Al8Ge9La14Rh3 in P-3
functional: ML-DFT-r2SCAN
estimated band gap: 0.00 eV

a-In20.7Zn19.8Al3.5O56
functional: ML-DFT-r2SCAN
remark: a learned potential made the glass
static relative permittivity: 14.1

manganese selenate in P2/c
functional: ML-r2SCAN+U
G: 57 GPa

GeHfO8Zr2 in C2
functional: ML-DFT-r2SCAN
clamped-ion dielectric permittivity ε(∞): 4.75